Machine-learning estimates, not calculations

ML-predicted DFT-HSE06 predicts that Ga on the Al site paired with a Cl interstitial in alpha-aluminium oxide (R$\bar{3}$c) (remark: shallow levels aren't counted) has a transition level above valence band (-1/-3) of 7.59 eV.